Estimates for ideal, clean interfaces

P-62m Pt2Ge(10-10) on P63/mmc NiAs(10-10) was studied in ML-estimated r2SCAN+rVV10, where its work per unit area to separate the interface into two free surfaces equals 2.07 J/m^2.
the cubic TiC(100)/rhombohedral BaSiF6(11-20) interface was studied in ML-estimated r2SCAN+rVV10 (remark: this method failed a lab check: work of separation), where its work per unit area to separate the interface into two free surfaces equals 0.4 J/m^2.